Estimates, from a fitted model

# ML-estimated band gap [electron-volts]; ML-estimated enthalpy of formation [eV/atom]; ML-estimated melting point [K]; ML-estimated Debye characteristic temperature [kelvins]
LiCd0.05Zn0.95N (#216), 1.84 -0.46 1398 620
CdBi2Se4, 0.63 -0.41 1040 170
SrYb1.9Gd0.1O4 (Pnma), 4.35 -3.59 2391 390
La0.2Ti3Bi3.8O12, 3.56 -2.32 1369 350
BrCdTe, 2.17 -0.62 781 150
Sr3P2, 1.38 -1.20 1766 260
Ba2Sr2RhF12, 2.54 -3.54 1147 290
La2MnNi0.7Co0.3O6 (#14), 1.28 -2.83 1873 410
Sr3InSe4Cl, 2.81 -1.92 1476 220
Pb0.76In0.24Se, 0.37 -0.51 1227 170
Bi0.95Sb0.8245P0.1455S3.08, 1.42 -0.31 904 200
TmHg3As2Cl3, 1.55 -1.01 802 160
ZrCo0.75Pd0.25Bi, 0.51 -0.56 1642 300
Sr2PdZrO6, 1.97 -2.69 2248 480
AlSb0.04P0.96 (#216), 2.26 -0.78 2215 510
Si4Zn4Fe, 0.86 -0.12 1025 440